## Sc6Ru7Ga16 [Fm-3m]
ML-r2SCAN results
second-order elastic constant C<sub>12</sub>: 117 GPa

## Al<sub>5</sub>La<sub>2</sub>B<sub>4</sub> [No. 69]
ML-r2SCAN results
second-order elastic constant C<sub>12</sub>: 53 GPa

## CoRhHf [No. 74]
ML-r2SCAN results
second-order elastic constant C<sub>12</sub>: 126 GPa

## LaHfTa3 [P63/mmc]
ML-r2SCAN results
second-order elastic constant C<sub>12</sub>: 90 GPa

## Hg2ZnS3 [Pc]
ML-r2SCAN+rVV10 results
second-order elastic constant C<sub>12</sub>: 53 GPa

## MgCo3Si2 [P6422]
ML-r2SCAN results
second-order elastic constant C<sub>12</sub>: 116 GPa

## YAu<sub>2</sub>S<sub>4</sub>O<sub>16</sub> [No. 12]
ML-r2SCAN results
second-order elastic constant C<sub>12</sub>: 27 GPa

## Sr<sub>2</sub>TbBaO<sub>5</sub> [No. 129]
ML-r2SCAN+U results
second-order elastic constant C<sub>12</sub>: 64 GPa